Surrogate-model predictions

| compound | space group | case | method | remark | result |
|---|---|---|---|---|---|
| cuprite Cu2O | Pn-3m | Mo_i diffusion, charge state +4 | estimated r2SCAN | - | migration barrier 1.09 eV |
| wurtzite AlN | P63mc | N on Al's site next to a vacancy of Al | estimated HSE06 | - | pairing energy ((N_Al–v_Al)^2- from N_Al^0 + v_Al^2-, positive means attraction) 1.96 eV |
| zincblende BN | F-43m | diffusion of boron-site rhenium via boron vacancies, charge state +1 | ML-HSE06 | - | migration barrier 4.18 eV |
| Si | - | pair made of a substitutional oxygen dopant and a substitutional sulfur dopant (OSi–SSi) | ML-predicted HSE06 | - | pairing energy ((O_Si–S_Si)^2+ from O_Si^+ + S_Si^+, positive means attraction) 2.55 eV |
| HfO2 | Pca21 | C on Hf's site next to W on Hf's site | ML-estimated HSE06 | shallow levels aren't counted | (3-/2-) triple acceptor level above the valence band 4.89 eV |
| OZn | - | pair made of fluorine substituting for oxygen and nitrogen substituting for oxygen (FO–NO) | ML-estimated HSE06 | shallow levels aren't counted | (+/4+) transition level above the valence band 0.04 eV |
| 4H-SiC | P63mc | Mg on Si's site next to interstitial N | ML-HSE06 | - | pairing energy (neutral defects, positive means attraction) 2.4 eV |
| wurtzite GaN | P63mc | interstitial Co next to interstitial Ga | ML-HSE06 | shallow levels aren't counted | (4+/5+) transition level above the valence band 0.51 eV |
| tetragonal O3SrTi | - | pair made of aluminum substituting for titanium and silicon substituting for oxygen (AlTi–SiO) | ML-estimated HSE06 | - | pairing energy ((Al_Ti–Si_O)^2- from Al_Ti^- + Si_O^-, positive means attraction) 0.17 eV |
| beta-N4Si3 | - | pair made of boron substituting for silicon and interstitial vanadium | estimated HSE06 | shallow levels aren't counted | (2-/-) double acceptor level above the valence band 5.53 eV |
| wurtzite BeO | P6_3mc | pair made of fluorine substituting for oxygen and germanium substituting for beryllium (FO–GeBe) | surrogate HSE06 | - | pairing energy ((F_O–Ge_Be)^3- from F_O^- + Ge_Be^2-, positive means attraction) 2.82 eV |
| cubic AsB | - | pair made of phosphorus substituting for boron and a missing boron atom (PB–VB) | ML-estimated HSE06 | shallow levels aren't counted | (-/0) acceptor level below the conduction band 0.97 eV |
| InP | - | diffusion of phosphorus-site chlorine via phosphorus vacancies, charge state -1 | ML-predicted r2SCAN | - | migration barrier 2.21 eV |
| fluorite CaF2 | - | pair made of hafnium substituting for calcium and titanium substituting for calcium (HfCa–TiCa) | ML-predicted HSE06 | shallow levels aren't counted | (+/2+) double donor level above the valence band 7.22 eV |
| 2H-MoS2 | P6_3/mmc | pair made of niobium substituting for molybdenum and a missing molybdenum atom (NbMo–VMo) | estimated HSE06 | - | pairing energy (neutral defects, positive means attraction) 0.34 eV |
| rhombohedral AlLaO3 | - | pair made of yttrium substituting for lanthanum and a missing aluminum atom (YLa–VAl) | ML-predicted HSE06 | shallow levels aren't counted | (3-/0) transition level above the valence band 1.1 eV |
| zinc-blende GaP | F-43m | Mg on Ga's site next to Mo on Ga's site | ML-estimated HSE06 | shallow levels aren't counted | (-/0) acceptor level above the valence band 1.48 eV |
| 2H-WS2 | P63/mmc | N on S's site next to Na on W's site | ML-predicted HSE06 | - | pairing energy (Fermi level in the middle of the gap, positive means attraction) 0.08 eV |
| TeZn | - | pair made of magnesium substituting for zinc and strontium substituting for zinc (MgZn–SrZn) | ML-estimated HSE06 | - | pairing energy (Fermi level in the middle of the gap, positive means attraction) 0.04 eV |
| rutile O2Sn | - | pair made of calcium substituting for tin and lanthanum substituting for tin (CaSn–LaSn) | ML-predicted HSE06 | - | pairing energy (neutral defects, positive means attraction) 1.4 eV |
| β-Ga2O3 | C2/m | pair made of niobium substituting for gallium and strontium substituting for gallium (NbGa–SrGa) | estimated HSE06 | shallow levels aren't counted | (+/2+) double donor level above the valence band 0.31 eV |
| hafnon (HfO4Si) | - | pair made of carbon substituting for oxygen and lanthanum substituting for hafnium (CO–LaHf) | ML-predicted HSE06 | - | pairing energy ((C_O–La_Hf)^+ from C_O^2+ + La_Hf^-, positive means attraction) 1.31 eV |
| AsGa | - | pair made of germanium substituting for gallium and tin substituting for gallium (GeGa–SnGa) | ML-HSE06 | - | pairing energy (neutral defects, positive means attraction) -0.28 eV |
| cubic C | Fd-3m | pair made of a substitutional magnesium dopant and interstitial fluorine (Mg_C–F_i) | ML-estimated HSE06 | - | pairing energy ((Mg_C–F_i)^- from Mg_C^0 + F_i^-, positive means attraction) 2.72 eV |
| bixbyite O3Y2 | Ia-3 | Ga_i diffusion, charge state -1 | ML-predicted r2SCAN | - | migration barrier 1.03 eV |
| AlAs | - | pair made of a missing arsenic atom and interstitial chlorine (v_As–Cl_i) | estimated HSE06 | - | pairing energy ((v_As–Cl_i)^2+ from v_As^+ + Cl_i^+, positive means attraction) 1.54 eV |
| bixbyite O3Sc2 | Ia-3 | B_i diffusion, charge state -1 | surrogate HSE06 | - | migration barrier 1.98 eV |
| orthorhombic N2OSi2 | Cmc2_1 | pair made of barium substituting for silicon and niobium substituting for silicon (BaSi–NbSi) | ML-HSE06 | - | pairing energy (neutral defects, positive means attraction) 2.59 eV |
| α-quartz O2Si | P3_221 | H_i diffusion, charge state +1 | ML-r2SCAN | - | migration barrier 0.54 eV |
| monoclinic O2Zr | P2_1/c | pair made of boron substituting for zirconium and a missing oxygen atom (BZr–VO) | ML-HSE06 | - | pairing energy ((B_Zr–v_O)^- from B_Zr^- + v_O^0, positive means attraction) 0.74 eV |
| Ge | - | pair made of interstitial hydrogen and interstitial nickel (H_i–Ni_i) | estimated HSE06 | - | pairing energy ((H_i–Ni_i)^- from H_i^- + Ni_i^0, positive means attraction) 0.58 eV |
| α-Al2O3 | R-3c | Li on Al's site next to Ti on Al's site | estimated HSE06 | shallow levels aren't counted | (+/2+) double donor level above the valence band 0.29 eV |